Neural-network predictions for real and hypothetical materials (not first-principles results)

With ML-r2SCAN+rVV10, we obtain for ULi3S4 in I4/mmm a shear elastic modulus of 34.3 GPa.
With ML-hybrid DFT (HSE06), we obtain for Ga2Rb2As2O7 in Pnma a predicted band gap of 5.20 eV.
Calculations on ordered SrTe0.25S0.75 in R-3m with ML-r2SCAN+rVV10 yield a predicted band gap of 1.77 eV.
Calculations on Ir3Cr3SiP2 in Pbam with ML-DFT (PBEsol) yield a shear elastic modulus of 114 GPa.
Calculations on La5Si3 on InAs(110) with ML-DFT (r2SCAN) yield an interface energy E_int of -1.52 J/m².
Calculations on the (001) surface of Pb3TiO4 in P4/ncc with ML-DFT (r2SCAN) yield a vacuum work function of 3.34 eV.
With an ML model of a dielectric-dependent hybrid + SOC, we obtain for the BaSn0.25Ti0.75O3/YScO3 heterojunction grown on PbHfO3(001) (remark: this method failed a lab check) a conduction band step from BaSn0.25Ti0.75O3 to YScO3 of 2.83 eV.
With ML-HSE06 + SOC, we obtain for the GaAs0.9375Sb0.0625/In0.375Ga0.625As0.125P0.875 heterojunction grown on GaAs(001) (remark: this method failed a lab check) a valence band step from In0.375Ga0.625As0.125P0.875 to GaAs0.9375Sb0.0625 of 0.48 eV.
With ML-r2SCAN with hybrid band edges, we obtain for the a-In0.6Ta0.4O1.9/GaN interface (remark: a learned potential made the glass; this method failed a lab check) a conduction band offset (barrier for electrons) of -0.13 eV.
With ML-r2SCAN+rVV10, we obtain for HfBa2As3 in Cmcm a plasma frequency ωp of 2.59 eV.
Calculations on NbP(001)/In4Te3(010) with ML-r2SCAN+rVV10 with HSE06 band edges (remark: this method failed a lab check) yield a φBn of 0.23 eV.
With ML-r2SCAN+rVV10, we obtain for the (110) surface plane of SnPbK2Te4 in I-42m an ionisation energy of 3.67 eV.
Calculations on V_{Mg}^0 in Cu3Mg5Ca4Sr4 in P4/n (Mg-rich) with ML-DFT (r2SCAN) yield an energy of formation of 0.63 eV.
Calculations on Ru5Nb4Mg in P4/mmm with ML-DFT (r2SCAN) yield a compression modulus of 207 GPa.
With ML-DFT (r2SCAN), we obtain for LiCrSiO4 in Imma an isotropic average of the lattice thermal conductivity tensor at room temperature without isotopic disorder (phonon Boltzmann equation, r2SCAN meta-GGA) of 34 W/(m K).
Calculations on In3SbTe2S3 in Pbam with ML-hybrid DFT (HSE06) yield a predicted band gap of 1.57 eV.
With ML-hybrid DFT (HSE06), we obtain for Li4Zr6SeF4 in P4/mmm a predicted band gap of 0.00 eV.
Calculations on monolayer PtSe2 contacted by Au(100) with ML-r2SCAN+rVV10 yield an unrelaxed interfacial cleavage energy of 0.90 J/m².
With ML-r2SCAN with HSE06 band edges, we obtain for Li_{Zn} in zinc silicon nitride (ZnSiN2) in Pna2_1 (under the most favorable growth conditions for the defect) (remark: further charges may be stable) an energy of defect formation with the Fermi level at the gap centre of 0.62 eV.
Calculations on Na3RhY3Se8 in R-3m with ML-DFT (r2SCAN) yield a ΔHf of -1.57 eV/atom.
With ML-r2SCAN+rVV10, we obtain for the 1T'-MoTe2(001)/CaF2(110) interface (remark: this method failed a lab check) a work of separation W_sep of 0.29 J/m².
Calculations on (Be,Te)Ox-inserted amorphous SiO2/HfO2 (inserted cations: 75% Be, 25% Te) with ML-DFT (r2SCAN) (remark: a learned potential made the glass; this method failed a lab check; the HfO2 is largely crystalline) yield a ΔVth of -0.112 V.
With ML-DFT (r2SCAN), we obtain for the O–Sc antisite pair in Al4Sc4O11 in P1 (charge: 0) a close anti-site pair energy of 7.45 eV.
Calculations on Pnma YScO3(001) on P-4m2 InGaSb2(100) [zincblende (110)] with ML-r2SCAN+rVV10 with HSE06 band edges yield a valence band step from InGaSb2 to YScO3 of -3.06 eV.